Properties predicted by machine learning (not calculations)

When monoclinic CaO48Sr7Ta16 in C2/m is calculated with ML-r²SCAN, the effective hole mass is 6.1 mₑ.
We ran ML-r2SCAN+rVV10 on monoclinic Ca3CdS2Te2 in Pc and found that its effective hole mass is 0.97 mₑ.
When HgBi2Se4 in P4/ncc is calculated with ML-r²SCAN, the effective hole mass is 0.83 mₑ.
When Mg3V10Cu2O22 in Pmc21 is calculated with ML-r2SCAN+U, the effective hole mass is 10.8 mₑ.
When tetragonal Al2BaSe4 in I4/m is calculated with ML-r²SCAN, the effective hole mass is 1.06 mₑ.
When SrAc2NpN5 in Immm is calculated with ML-r²SCAN, the effective hole mass is 1.08 mₑ.
When monoclinic Cl2F11InTc2 in P2_1/c is calculated with ML-r2SCAN+rVV10, the effective hole mass is 23.3 mₑ.
We ran ML-r2SCAN+rVV10 on orthorhombic AgKS3Zr in Cmcm and found that its effective hole mass is 0.67 mₑ.
We ran ML-r2SCAN+rVV10 on tetragonal Ga2PoSe2 in I4_1md and found that its effective hole mass is 1.16 mₑ.
We ran ML-r2SCAN+U on monoclinic F18Mn2Mo3Y in C2/m and found that its effective hole mass is 16.3 mₑ.
We ran ML-r²SCAN on orthorhombic CLaN2S2U in Ibam and found that its effective hole mass is 8.9 mₑ.
We ran ML-r2SCAN+U on rhombohedral GaO3V in R-3 and found that its effective hole mass is 5.9 mₑ.
When hexagonal Al3CsGe3O12Rb2 in P6_3 is calculated with ML-r²SCAN, the effective hole mass is 8.8 mₑ.
We ran ML-r²SCAN on rhombohedral Cl12Sc7Yb in R-3 and found that its effective hole mass is 5.8 mₑ.
When monoclinic Al3CdN5Si in P2_1 is calculated with ML-r2SCAN+rVV10, the effective hole mass is 1.96 mₑ.
When monoclinic AgCa2F3 in C2/c is calculated with ML-r²SCAN, the effective hole mass is 0.90 mₑ.